Estimates for ideal, clean interfaces

ML-estimated r2SCAN+rVV10 gives the Li(110)/SrF2(110) interface (remark: this method failed a lab check: work of separation) a work of separation of 0.64 J/m².
ML-estimated r2SCAN+rVV10 gives Co(0001) on Si-ended CoSi(111) (remark: this method has passed no lab check, and failed one on pairs that react) a work of separation of 3.93 J/m².
ML-estimated r2SCAN+rVV10 predicts that the Ta5N6(0001)/TlI(010) interface (remark: this method failed a lab check: work of separation) has a work of separation of 1.33 J/m².
ML-estimated r2SCAN+rVV10 predicts that the ZrIr3(100)/Rb2S(111) interface (remark: this method failed a lab check: work of separation) has a work of separation of 0.56 J/m².
ML-estimated r2SCAN+rVV10 gives I4/mmm MoSi2(001) on C2/m In2Ge2O7(010) (remark: this method failed a lab check: work of separation) a work of separation of 2.43 J/m².
ML-estimated r2SCAN+rVV10 gives the PrMg(111)/Ta2N(11-2-1) interface a work of separation of 2.74 J/m².
ML-estimated r2SCAN+rVV10 gives the Re(0001)/cubic PbTiO3(100) interface (remark: this method failed a lab check: work of separation) a work of separation of 1.96 J/m².
ML-estimated r2SCAN+rVV10 gives the Nb3Te4(10-10)/ScB12(110) interface a work of separation of 2.38 J/m².
ML-estimated r2SCAN+rVV10 predicts that the TiRu(110)/Cu3VS4(110) interface (remark: this method failed a lab check: work of separation) has a work of separation of 2.21 J/m².
ML-estimated r2SCAN+rVV10 gives the Ta2C(10-10)/MoC(10-10) interface a work of separation of 6.17 J/m².
ML-estimated r2SCAN+rVV10 predicts that the SrMg2As2(0001)/Li2Te(111) interface has a work of separation of 1.03 J/m².
ML-estimated r2SCAN+rVV10 gives Ta(110) on Pb-ended PbTiO3(100) (remark: this method failed a lab check: a work of adhesion's change between two substrates) a work of separation of 1.58 J/m².
ML-estimated r2SCAN+rVV10 predicts that the CuAl(001)/In(101) interface has a work of separation of 2.06 J/m².
ML-estimated r2SCAN+rVV10 predicts that the ThSe2(101)/BaF2(111) interface has a work of separation of 0.64 J/m².
ML-estimated r2SCAN+rVV10 predicts that the Cu2ZnSnSe4(100)/Ba2ZrO4(001) interface has a work of separation of 0.43 J/m².
ML-estimated r2SCAN+rVV10 predicts that the Zr5Al3C(10-10)/KTaO3(110) interface (remark: this method failed a lab check: work of separation) has a work of separation of 1.79 J/m².
ML-estimated r2SCAN+rVV10 gives the AgGaS2(101)/AuBr(001) interface a work of separation of 0.22 J/m².
ML-estimated r2SCAN+rVV10 gives P63/mmc Ti(0001) on F-43m GaP(111)B (remark: this method failed a lab check: work of separation) a work of separation of 3.78 J/m².
ML-estimated r2SCAN+rVV10 predicts that P63/mmc GaSe(0001) on P63mc ZnO(0001)B has a work of separation of 0.56 J/m².
ML-estimated r2SCAN+rVV10 predicts that Sc(0001) on VC(110) (remark: this method has passed no lab check, and failed one on pairs that react) has a work of separation of 5.29 J/m².
ML-estimated r2SCAN+rVV10 gives Pb(001) on LaScO3(010) (remark: this method failed a lab check: a work of adhesion's change between two substrates) a work of separation of 0.97 J/m².
ML-estimated r2SCAN+rVV10 predicts that the SrSn(010)/Cd(0001) interface has a work of separation of 0.93 J/m².
ML-estimated r2SCAN+rVV10 gives the SiGe(110)/SnTe(110) interface a work of separation of 1 J/m².
ML-estimated r2SCAN+rVV10 predicts that the ThNi2(10-10)/TiGe2(111) interface has a work of separation of 3.85 J/m².